Estimates from a network trained on simulations for materials that may not exist.

Crystal	Symmetry	System	Method	Remark	Result
tetragonal copper aluminum disulfide	#122	P_{S} defect, growth conditions giving the lowest defect formation energy	ML-r²SCAN with HSE06 band edges	further charges may be stable	formation energy for EF in the middle of the band gap 0.60 eV
tetragonal OsCsO₄	#88	V_{O} defect, growth conditions giving the lowest defect formation energy	ML-r²SCAN with HSE06 band edges	further charges may be stable	formation energy for EF in the middle of the band gap 1.37 eV
orthorhombic Zn₂BaSi₂O₇	#63	Al_{Si} defect, growth conditions giving the lowest defect formation energy	ML-r²SCAN with HSE06 band edges	further charges may be stable	formation energy for EF in the middle of the band gap 1.00 eV
trigonal AlScTeO₆	#163	V_{Sc} defect, growth conditions giving the lowest defect formation energy	ML-r²SCAN with HSE06 band edges	further charges may be stable	formation energy for EF in the middle of the band gap 4.31 eV
trigonal DySi₃O	#164	Hᵢ defect	an ML model of the study of a defect (r²SCAN, against HSE06's band edges)	further charges may be stable	ΔHf of the defect at EF = E_VBM + Eg/2 in its most favorable growth limit 1.51 eV
monoclinic Th₂LaCsO₆	#11	Zr_{La} defect	an ML model of the study of a defect (r²SCAN, against HSE06's band edges)	further charges may be stable	ΔHf of the defect at EF = E_VBM + Eg/2 in its most favorable growth limit -0.58 eV
trigonal BiB₂O₄F	#145	N_{O} defect, growth conditions giving the lowest defect formation energy	ML-r²SCAN with HSE06 band edges	further charges may be stable	formation energy for EF in the middle of the band gap 1.97 eV
monoclinic ScCuSrSe₃	#11	Mg_{Sc} defect, growth conditions giving the lowest defect formation energy	ML-r²SCAN with HSE06 band edges	further charges may be stable	formation energy for EF in the middle of the band gap -0.04 eV
orthorhombic ZnMg₂Se₂S	#36	Cu_{Mg} defect, growth conditions giving the lowest defect formation energy	ML-r²SCAN with HSE06 band edges	further charges may be stable	formation energy for EF in the middle of the band gap 0.37 eV
cubic alumina	#206	Cu_{Al} defect, growth conditions giving the lowest defect formation energy	ML-r²SCAN with HSE06 band edges	further charges may be stable	formation energy for EF in the middle of the band gap 0.49 eV
cubic indium antimonide	#216	Irᵢ defect	an ML model of the study of a defect (r²SCAN, against HSE06's band edges)	further charges may be stable	ΔHf of the defect at EF = E_VBM + Eg/2 in its most favorable growth limit 3.06 eV
monoclinic Ga₂Ag₂TeS₃	#5	Te_{Ga} defect, growth conditions giving the lowest defect formation energy	ML-r²SCAN with HSE06 band edges	further charges may be stable	formation energy for EF in the middle of the band gap 2.16 eV